ML estimates:

ML-r2SCAN meta-GGA run on lanthanum manganese germanide (La2MnGe3) [Pmm2] finished: rms Fermi velocity = 3.93 ×10⁵ m/s
ML-r2SCAN meta-GGA run on Mo4AuGaC2 [P-6m2] finished: rms Fermi velocity = 4.63 ×10⁵ m/s
ML-r2SCAN meta-GGA run on strontium cobalt bismuth phosphide (Sr18CoBi6P4) [Amm2] finished: rms Fermi velocity = 2.09 ×10⁵ m/s
ML-r2SCAN meta-GGA run on Y5Zn10AgAu2 intermetallic [C2/m] finished: rms Fermi velocity = 4.15 ×10⁵ m/s